# Estimates from a network trained on simulations

With ML-r2SCAN+rVV10, we obtain for MnTiS4 (space group P2/m) a separation between the lowest conduction band and the next one of the same spin of 0.03 eV.
With ML-r2SCAN+U, we obtain for MoU3Li4O12 (space group No. 139) a separation between the lowest conduction band and the next one of the same spin of 0.02 eV.
Calculations on ErGdO2Cl2 (space group No. 99) with ML-r2SCAN+rVV10 yield a separation between the lowest conduction band and the next one of the same spin of 0.02 eV.
With ML-r2SCAN+rVV10, we obtain for PuRbHBr6 (space group No. 1) a separation between the lowest conduction band and the next one of the same spin of 0.08 eV.
With ML-r2SCAN+U, we obtain for NiZn2Rb3F9 (space group No. 164) a separation between the lowest conduction band and the next one of the same spin of 0.05 eV.
With ML-r2SCAN meta-GGA, we obtain for ReRaS3 (space group No. 74) a separation between the lowest conduction band and the next one of the same spin of 0.05 eV.
With ML-r2SCAN+U, we obtain for CdNiP2O7 (space group P1) a separation between the lowest conduction band and the next one of the same spin of 0.07 eV.
With ML-r2SCAN+U, we obtain for MoLuO4 (space group No. 88) a separation between the lowest conduction band and the next one of the same spin of 0.12 eV.
Calculations on Np2MnRb3Se6 (space group No. 12) with ML-r2SCAN+rVV10 yield a separation between the lowest conduction band and the next one of the same spin of 0.03 eV.
With ML-r2SCAN+U, we obtain for Tm4Co3CrO12 (space group Cc) a separation between the lowest conduction band and the next one of the same spin of 0.03 eV.
With ML-r2SCAN+rVV10, we obtain for VTe2H (space group No. 216) a separation between the lowest conduction band and the next one of the same spin of 0.12 eV.
With ML-r2SCAN+U, we obtain for Co4YbAgO7 (space group No. 9) a separation between the lowest conduction band and the next one of the same spin of 0.01 eV.